Learned estimates of DFT results for real and hypothetical materials:

With ML-r²SCAN+rVV10, we obtain for cubic CuPo(100) surface (F-43m, No. 216) a surface energy γ of 0.5 J/m^2.
With ML-r²SCAN with HSE06 band edges, we obtain for Cl on Ho's site in HoOCl (R-3m) (remark: further charges may be stable; 4f levels left out) a charge-state transition level (0/-1) referenced to the VBM of 2.6 eV.
Calculations on the junction between Na0.5Ag0.5NbO3 and KTa0.75Nb0.25O3 (substrate: SrTiO3(001)) with an ML model of a dielectric-dependent hybrid + spin-orbit coupling (remark: this method failed a lab check) yield a VBM of Na0.5Ag0.5NbO3 relative to KTa0.75Nb0.25O3 of 0.9 eV.
Calculations on melt-quenched amorphous 49.3Al2O3·25.4MgO·14.9TiO2·10.4SiO2 with ML-r2SCAN (remark: a learned potential made the glass) yield a predicted band gap (tail states included) of 3.3 eV.
Calculations on monolayer GaS on Hf(0001) with ML-r²SCAN+rVV10 with HSE06 band edges (remark: this method failed a lab check) yield an n-type SBH of 1.7 eV.
With ML-r2SCAN, we obtain for rhombohedral Ba3Mo2O9 (R-3c, No. 167) an average lattice thermal conductivity κL at 300 K without isotope scattering (Boltzmann transport equation, r2SCAN) of 1.2 W/(m·K).
With ML-r²SCAN+rVV10, we obtain for monoclinic C12H20MnN6O8S2 (C2/m, No. 12) an effective mass of holes of 16 m_0.
With ML-r²SCAN+rVV10, we obtain for melt-quenched amorphous 50SnO2·32ZnO·18PbO (remark: a learned potential made the glass) a formation energy per atom of -1.7 eV per atom.
Calculations on tetragonal SrPdAl (P4/nmm, No. 129) with ML-PBEsol yield a modulus of elasticity in shear of 15 GPa.
Calculations on rhombohedral Rb3Ag3P2 (R-3m, No. 166) with ML-r²SCAN+rVV10 yield an effective mass of holes of 1.2 m_0.
With ML-r²SCAN+rVV10, we obtain for triclinic At2AuF12 (P-1, No. 2) an effective mass of holes of 16 m_0.
Calculations on Li3Mo2Rh3O15 (P42/mcm) with ML-r²SCAN+U yield a predicted band gap of 0.0 eV.
Calculations on rhombohedral Ti13Ir8Lu3O3(11-23) surface (R3m, No. 160) with ML-r2SCAN yield a surface energy γ of 2.1 J/m^2.
Calculations on Bi3SCl7 (R-3m) with ML-HSE06 yield a predicted band gap of 3.3 eV.
Calculations on tetragonal CaCu6Si2(110) surface (P4/mmm, No. 123) with ML-r2SCAN yield an electron work function of 3.9 eV.
Calculations on trigonal Ta10Ga6N (P-31m, No. 162) with ML-r2SCAN yield a predicted band gap of 0.0 eV.